Estimates, from a fitted model

# ML-estimated bulk modulus [GPa]; ML-estimated melting point [K]; ML-estimated Debye temperature Θ_D [K]; ML-estimated formation enthalpy [eV/at.]
Ta3TiIr9 = 320 2629 346 -0.71
K3ScGe2O7 = 73 1568 424 -2.46
MnNa0.04Sn1.96O5 = 160 1807 451 -1.98
TeO = 34 919 221 -0.81
Mn3Ga2(SiO4)3 (Ia-3d) = 170 1718 632 -2.65
BaNdCuO2(BO3) = 110 1729 406 -2.77
Ti2AlC0.47N0.53 = 160 2353 736 -1.00
CeSn5RuPt = 100 1365 224 -0.58
Ca0.51Sr0.49Co1.91As2 = 62 1389 271 -0.63
Zn0.79Fe0.21O = 140 1905 403 -1.75
IrCd (Pmma, #51) = 170 1559 242 0.07
Yb2Mn4V2Ag7 = 80 1149 230 -0.05
EuCo1.92Mn0.08As2 = 50 1450 256 -0.69
TiYInC = 110 1860 385 -0.64
Mn2Mo3Se8 = 50 1384 234 -0.75
SrSc6SiC4 (P63/mmc, #194) = 100 2081 537 -0.71
TaN0.8343B0.0927 = 340 2726 434 -1.10
HgSe0.14S0.86 = 52 987 151 -0.25
Ca4MnGa4PdO12 = 110 1688 390 -2.51
GdNi4P2 = 160 1618 396 -0.84
SrLa2O4 = 90 2278 364 -3.52
Mo3N4 = 310 2011 625 -0.44
Ca2FeWO6 = 150 1866 449 -2.65
F0.19Ni0.81O = 170 1552 514 -1.25